Estimates, from a fitted model

Columns: ML-estimated bulk modulus [GPa]; ML-estimated Debye θ [K]; ML-estimated total thermal conductivity [W/(m K)]; ML-estimated modulus of rigidity [GPa]
Fe0.04Ru0.96Sb [P213], 160 292 4.4 67
Sm₂Hf₂O₇, 180 459 2.0 90
Er₂VZn₁₀PRu, 110 316 9 55
Gd₂SiSeO₄, 120 355 2.2 54
DyY12, 41 229 9 25
Zr2Te [C2/m], 100 261 5.2 46
LaP2Ir2, 170 302 11 70
La₂HgS₄, 64 224 1.0 26
Rb0.15Na0.85CaMg2F7, 74 498 2.5 38
K₂TiGa₃, 29 233 2.5 16
Cd₃Te₄Pb₂O₁₇, 100 321 2.2 44
Cr2Ge, 130 439 5.1 67
Dy0.06Er0.94, 45 187 9 28
Cd4Ir, 80 206 19 34
Hf₃N, 160 275 16 79
Er₂FeNi₄Sn₂, 120 295 10 50